# Machine-learning estimates for real and hypothetical materials

| compound | space group | system | method | remark | result |
|---|---|---|---|---|---|
| monolayer α-In2Se3 (tetrahedral In down) on Os(0001) | - | - | ML-r2SCAN+rVV10 | - | work per unit area to rigidly separate the interface 2.60 J/m2 |
| orthorhombic CsHoCdTe3 | #63 | Li-for-Cd substitution | ML-HSE | further charges may be stable; 4f levels left out | (0/−) charge transition level above the VBM 0.07 eV |
| BeSnSb2 | I-42d | temperature: 300 | ML-r²SCAN | - | direction-averaged phonon thermal conductivity of the isotopically pure crystal at room temperature from the Boltzmann transport equation with r2SCAN 21.4 W/(m·K) |
| orthorhombic MnZn2O3 | #44 | native O interstitial, in the growth that favours it most | ML-r2SCAN with HSE06 band edges | further charges may be stable | formation energy with the Fermi level at midgap 2.33 eV |
| Pt(111)/B-ended MoB2(0001) interface | - | - | ML-r2SCAN+rVV10 | this method failed a lab check | W_sep 3.76 J/m2 |
| PbSnxTi1−xO3 (x = 0.5)–Sr0.5Pb0.5Hf0.5Ti0.5O3 heterointerface (substrate: KNbO3(001)) | - | - | an ML model of a dielectric-dependent hybrid + SOC | this method failed a lab check | conduction band offset ΔE_c (positive if lower in PbSn0.5Ti0.5O3) 0.39 eV |
| Ir(001)/CaTiO3(100) interface | - | - | ML-r2SCAN+rVV10 with HSE06 band edges | - | n-type barrier height 0.52 eV |
| ZnxCd1−xSe (x = 0.4375)–InxGa1−xAs (x = 0.375) heterointerface (substrate: InP(001)) | - | - | ML-HSE06 + SOC | this method failed a lab check | conduction band offset ΔE_c (positive if lower in Zn0.4375Cd0.5625Se) -0.20 eV |